Task: estimate the ML-r2SCAN+rVV10 with HSE06 band edges result for a native Al interstitial in orthorhombic ordered Ga0.5Al0.5As (Cmmm) (remark: further charges may be stable).
Answer: transition level above valence band (+1/0) 1.74 eV

Q: What does ML-r2SCAN+rVV10 with HSE06 band edges give for the rock-salt MgO (100)/tetragonal Cu2ZnSnSe4 (001) interface, coincidence cell 2?
A: The valence offset (film less substrate) is -2.26 eV.

Task: estimate the ML-r2SCAN+rVV10 result for amorphous Ta49Hf44Al7 oxide (remark: a learned potential made the glass).
Answer: density 8.19 g/cm³

Q: What does ML-r2SCAN+rVV10 give for non-crystalline Ga2O3-Ta2O5-Lu2O3 (molar ratio 52:28:20) (remark: a learned potential made the glass)?
A: The Young's modulus is 100 GPa.

Task: estimate the ML-r2SCAN result for the (100) face of orthorhombic ordered Sr3ZnSi3.5Ge0.5 (Pmc21).
Answer: work function 3.11 eV

Task: estimate the ML-r2SCAN+rVV10 with HSE06 band edges result for the tetragonal TiAlN2 (001) [rock salt (100)]/tetragonal Ba2OTe (001) contact (remark: this method failed a lab check).
Answer: electron barrier -0.18 eV

Task: estimate the ML-r2SCAN+rVV10 result for monoclinic Rb4Pu3ZrTe8 (Pm).
Answer: predicted band gap 0.00 eV

Task: estimate the ML-r2SCAN result for the (11-2) face of monoclinic Al4Mo3O12 (C2/m).
Answer: ionization potential 5.39 eV

Q: What does ML-HSE06 give for triclinic Ba2Ca3La2Mg2As2O14 (P-1)?
A: The electronic permittivity is 3.89.

Task: estimate the ML-r2SCAN+rVV10 result for the (110) face of cubic ZrCu4Ag (F-43m).
Answer: surface energy 2.17 J/m²

Q: What does ML-r2SCAN give for tetragonal HgBe4Se5 (I-4m2)?
A: The predicted band gap is 1.95 eV.

Task: estimate the ML-r2SCAN with HSE06 band edges result for Ge incorporated on the P sublattice in cubic Si3P4 (P-43m) (remark: further charges may be stable).
Answer: transition level above valence band (+1/0) 0.40 eV